Estimates, from a fitted model

For each compound: ML-estimated elastic constant C44 [GPa]; ML-estimated bulk modulus [gigapascals]; ML-estimated volume per atom [Å³ per atom]; ML-estimated Debye temperature θ_D [kelvins]; ML-estimated thermal conductivity [W/(m K)]
Al₂.₉₃Pt₁.₀₇: 64 148 15.44 394 25
Pd₃Al₂(SiO₄)₃ (No. 230): 99 183 9.99 650 7.4
NiF1.97H0.03 (P42/mnm): 46.2 116 10.98 461 9
Zn₀.₇₄Fe₀.₁₈Mg₀.₀₇₆Ni₀.₀₀₄Al₂O₄: 143 212 9.56 750 7.6
LiBrO₃ (No. 198): 18.3 30.7 13.33 328 1.4
CoBr: 8.3 23.3 21.9 168 3.0
TmAl₃Sb₄: 25.4 56 28.2 245 5.7
MnSiOs4B2: 158 322 11.58 373 14
PbMg₀.₈₂Nb₀.₁₈O₃: 63 124 12.57 376 2.4
Rh₂(MoO₄)₃: 33.8 43.1 15.39 318 4.5
ZrAl₄NiGe₂: 68 100 17.27 435 21
AuPO4: 17.1 26.8 14.07 233 7.2
CeO₆: 12.3 27.3 15.42 257 2.5
MgTe0.85S0.15: 13.3 42.1 31.0 209 2.8
NbMn: 79 165 14.40 433 43
Y₂Tl: 34.4 59 27.8 213 5.4
Mg3Al2Mo3O12: 65 155 10.49 586 5.2
LiPrO₂ (No. 141): 54 106 13.25 405 2.7
Zr(WS4)2: 15.7 24.6 25.7 210 2.3
K₄OF₂ (No. 139): 10.9 27.1 21.7 302 1.6
Ga₂.₉₂₅Ca₀.₀₈₁Mg₀.₀₆₉Al₁.₉Si₂.₅₅Ge₀.₄₅O₁₂: 70 157 10.78 639 3.9
GaAlF6: 75 34.4 11.27 518 7.7
Zn₂Si (No. 225): 53 77 17.27 404 12
Sr6Mn3GaSbAs6: 30.8 45.7 26.4 245 1.3